Machine-learning estimates for materials that may not exist (not simulated directly):

| crystal | space group | functional | high-frequency dielectric constant ε∞ |
|---|---|---|---|
| Rb2AgYF6 | P2_1/c | ML-HSE06 | 2.13 |
| PdZnMnF6 | P-31c | ML-r²SCAN+U and HSE06 | 2.65 |
| Ba4GaTaO8 | Cmmm | ML-r2SCAN | 4.17 |
| NiTaVO6 | C2/m | ML-HSE06, on the structure from r²SCAN | 5.23 |